C9H12O5 (P2_1) was studied in ML-r2SCAN+rVV10, where its estimated dE_g/d ln V equals 1.07 eV.
Within ML-r²SCAN, GaAlY (P4/nmm) is found to have a lowest bulk plasmon energy of 14.2 eV.
ThNa2K2Se4 (C2/m) was studied in ML-r2SCAN shifted to the HSE06 gap, where its E_onset (direct absorption, α = 10/μm) equals 3.64 eV.
Hf4N5 (C2/m) was studied in ML-r²SCAN, where its T_vis of a 10 nm film equals 78.7 %.
BeAg2SiTe2S2 (C2) was studied in ML-r²SCAN, where its maximum piezoelectric strain constant in shear equals 10.3 pC/N.
Rh3Sc2Ge5 (Cmc2_1) was studied in ML-r²SCAN, where its ρ equals 7.70 g/cm3.
Within ML-r²SCAN, AuCu9Ca2 (Pmm2) is found to have a minimum Drude plasma frequency over polarization directions of 4.56 eV.
AgCu3In2La5Ca3 (Cmcm) was studied in ML-r²SCAN, where its Poisson ratio equals 0.326.
Within ML-r²SCAN, CuPtSc (Cmcm) is found to have a width of the hyperbolic frequency range of 0.000 eV.
Within ML-r2SCAN shifted to the HSE06 gap, Cs4NiH6 (R-3c) is found to have an E_onset (direct absorption, α = 10/μm) of 3.38 eV.
AgRbCsSb (Cmcm) was studied in ML-r2SCAN+rVV10, where its largest phonon band gap equals 20 cm-1.
Within ML-r2SCAN+U shifted to the HSE06 gap, TiTbLa2O6 (Pmmm) (remark: 4f levels left out) is found to have an estimated absorption edge offset above Eg of 0.210 eV.